Calculated results with some random noise added

Task: estimate the approximate HSE06 result for the nearest-neighbour configuration of a vacant B site and C on the As sublattice in zinc-blende BAs.
Answer: defect-pair binding energy for C_As(-1) + v_B(-2) → C_As–v_B(-3) -0.19 eV

Task: estimate the approximate HSE06 result for C on N's site next to O on N's site in wurtzite GaN (P63mc).
Answer: E_B (neutral) 2.48 eV

Q: What does approximate HSE06 give for a single B atom replacing C as a nearest neighbour of an empty C lattice site in diamond (C)?
A: The ε(+1/0) above the valence band maximum is 0.64 eV.

Q: What does approximate HSE06 give for Be occupying one Ga site and substitutional Fe on the Ga site on neighbouring sites in β-Ga2O3?
A: The thermodynamic -1/-2 level above the valence band is 3.93 eV.

Task: estimate the approximate HSE06 result for a complex of substitutional Be on the Ga sublattice and a Se_As substitution in zinc-blende GaAs.
Answer: charge-neutral pair binding energy 1.74 eV

Q: What does approximate HSE06 give for one N atom in place of a host O atom and Cl on the O sublattice on neighbouring sites in wurtzite ZnO (P63mc)?
A: The binding energy with pair and constituents neutral is 1.56 eV.

Q: What does approximate HSE06 give for an empty Hf lattice site next to Si on the Hf sublattice in Hf0.5Zr0.5O2 in hafnia's polar orthorhombic form, with Hf and Zr in alternate (001) planes (remark: the host may rearrange around Si_Hf–v_Hf(-1); the host may rearrange around v_Hf(-1); v_Hf can rearrange into a lower defect)?
A: The charge-conserving binding energy for Si_Hf(0) + v_Hf(-1) → Si_Hf–v_Hf(-1) is 1.07 eV.

Task: estimate the approximate HSE06 result for a vacancy left by a missing Si atom and a single O interstitial on neighbouring sites in β-Si3N4 (remark: v_Si–O_i(-4) may not be converged; the host may rearrange around v_Si–O_i(-5); v_Si–O_i(-5) may not be converged; v_Si–O_i can rearrange into a lower defect).
Answer: transition level above valence band (-4/-5) 4.1 eV

Task: estimate the approximate HSE06 result for substitutional aluminum on the scandium sublattice paired with a magnesium atom occupying a scandium site in cubic Sc2O3 (Ia-3) (remark: the host may rearrange around Al_Sc–Mg_Sc(+1); the host may rearrange around Mg_Sc(+1)).
Answer: energy gain upon Al_Sc(0) + Mg_Sc(+1) → Al_Sc–Mg_Sc(+1) 0.06 eV

Task: estimate the approximate r2SCAN result for the F interstitial [-1] in bulk 2H-MoS2 (remark: r2SCAN's barrier changed by -0.11 eV from the smaller supercell to the larger, so it may not be converged in the cell's size).
Answer: migration enthalpy (within the (0 0 1) plane) 0.91 eV

Q: What does approximate HSE06 give for a nearest-neighbor pair of the Se vacancy and Cl replacing a Se atom in zinc-blende ZnSe (remark: the host may rearrange around Cl_Se–v_Se(-1))?
A: The binding energy with the Fermi level at the conduction band's bottom is 1.06 eV.

Task: estimate the approximate HSE06 result for the V_Si-H_i complex in zinc-blende SiGe (F-43m) (an ordered alloy).
Answer: +1/0 ionization level above the VBM -0.27 eV

Task: estimate the approximate HSE06 result for carbon at an oxygen site paired with tungsten substituting for hafnium in monoclinic HfO2 (remark: the host may rearrange around C_O–W_Hf(+7); C_O–W_Hf(+7) may not be converged; C_O–W_Hf(+5) has rearranged away from the named sites; C_O–W_Hf can rearrange into a lower defect).
Answer: transition level above valence band (+7/+5) 1.77 eV

Q: What does approximate HSE06 give for a complex of the O vacancy and a vacant O site in theta-Al2O3 (C2/m)?
A: The pair binding energy for a Fermi level at the conduction band's bottom is 0.11 eV.

Task: estimate the approximate r2SCAN result for the S_Si-V_Si pair with charge 0 in SiC (F-43m) (3C, unpaired electrons: 2).
Answer: migration barrier (in all three dimensions) 5.03 eV

Q: What does approximate HSE06 give for Ge on Al's site next to Zn on Al's site in wurtzite AlN?
A: The location of ε(+1/0) above the valence band edge is 0.25 eV.

Q: What does approximate HSE06 give for the O_N-V_N pair in cubic BN (remark: O_N–v_N can rearrange into a lower defect; at or just beyond a band edge in HSE06)?
A: The E_C − ε(+3/+2) is 6.36 eV.

Q: What does approximate r2SCAN give for Ni(i)(0) in MgO (rock-salt)?
A: The migration barrier (in all three dimensions) is 0.33 eV.

Q: What does approximate r2SCAN give for H on interstitial sites with charge +1 in TiO2 (I41/amd) (anatase)?
A: The kinetic barrier to long-range diffusion (within the (0 0 1) plane) is 0.37 eV.

Task: estimate the approximate HSE06 result for a C atom occupying an As site next to a Si atom occupying a Ga site in CuAu-I ordered InGaAs2 (P-4m2) (an ordered alloy) (remark: C_As–Si_Ga(0) can rearrange into a lower defect).
Answer: binding energy of the neutral pair 1.28 eV

Q: What does approximate HSE06 give for a vacancy of Al next to a vacancy of As in zinc-blende AlAs (remark: v_Al can rearrange into a lower defect)?
A: The complex binding energy, v_Al(-3) + v_As(+1) → v_Al–v_As(-2) is 2.73 eV.

Q: What does approximate HSE06 give for In(i), q = +3 in hexagonal La2O3 (remark: The lowest form's or the saddle's largest moves, in the smaller cell and then in HSE06, add up to over 0.8 Å, so HSE06's value is less sure)?
A: The rate-limiting migration barrier (within the (0 0 1) plane) is 0.99 eV.

Q: What does approximate HSE06 give for a complex of S at a Si site and S replacing a Si atom in Si-I?
A: The Fermi-level-dependent binding energy at the conduction band's bottom is 2.14 eV.

Task: estimate the approximate HSE06 result for B on the Si sublattice adjacent to the N_O substitutional defect in orthorhombic Si2N2O.
Answer: binding energy (positive if they attract) (Fermi level at the conduction band's bottom) -1.27 eV